Estimates for ideal, clean interfaces

We ran estimated r2SCAN+rVV10 on cubic Cu3TaSe4 (110) covered by cubic BaO (100) and found that its work of separation is 0.8 J/m^2.
We ran estimated r2SCAN+rVV10 on Pm-3m TbHg(110) on I-42d CaGeN2(100) (remark: this method failed a lab check: work of separation) and found that its work of separation is 2.64 J/m^2.
We ran estimated r2SCAN+rVV10 on Fm-3m PtIn2(111) on I4/mmm TiAl3(001) and found that its work of separation is 2.27 J/m^2.
When tetragonal W5Si3 (110) covered by α-V2C (010) is calculated with estimated r2SCAN+rVV10, the work of separation is 5.23 J/m^2.
When orthorhombic VB (010) covered by CsCl-type NdCd (111) is calculated with estimated r2SCAN+rVV10, the work of separation is 3.24 J/m^2.
When orthorhombic Y3Ge5 (011) covered by fcc Co (100) is calculated with estimated r2SCAN+rVV10, the work of separation is 3.36 J/m^2.
We ran estimated r2SCAN+rVV10 on cubic BAs (111)A covered by trigonal Sc2C (0001) (remark: this method failed a lab check: work of separation) and found that its work of separation is 4.1 J/m^2.
When I-4 Cu2ZnSnSe4(100) on Fm-3m PbS(100) is calculated with estimated r2SCAN+rVV10, the work of separation is 0.38 J/m^2.